Task: estimate the ML-hybrid DFT (HSE06) result for S_F in BaGaF5 (P212121, #19) (remark: further charges may be stable).
Answer: transition level ε(1-/0) measured from the VBM 4.20 eV

Task: estimate the ML-hybrid DFT (HSE06) result for Ta on W's site in WO(P2O7) (C2/m) (remark: further charges may be stable).
Answer: transition level ε(1-/0) measured from the VBM 1.14 eV

Task: estimate the ML-r2SCAN+rVV10 with HSE06 band edges result for Sb on Te's site in GaTe (C2/m) (remark: further charges may be stable).
Answer: transition level ε(1-/0) measured from the VBM 0.09 eV

Task: estimate the ML-hybrid DFT (HSE06) result for Si_As in Ba3(AsO4)2 (R-3m, #166) (remark: further charges may be stable).
Answer: transition level ε(1-/0) measured from the VBM 1.32 eV

Q: What does ML-hybrid DFT (HSE06) give for Va_Li in LiBrO4 (I-4, #82) (remark: further charges may be stable)?
A: The transition level ε(1-/0) measured from the VBM is 1.50 eV.

Q: What does ML-r2SCAN with HSE06 band edges give for Ag on Ge's site in Ag2GeS3 (Cc) (remark: further charges may be stable)?
A: The transition level ε(1-/0) measured from the VBM is 0.73 eV.

Task: estimate the ML-r2SCAN+rVV10 with HSE06 band edges result for Sn on Sb's site in Sn3Sb12Se16S8 (Cc) (remark: further charges may be stable).
Answer: transition level ε(1-/0) measured from the VBM 0.34 eV

Task: estimate the ML-DD-RSH-CAM result for N_O in Li6O2Te (Fd-3m, #227) (remark: further charges may be stable).
Answer: transition level ε(1-/0) measured from the VBM 2.15 eV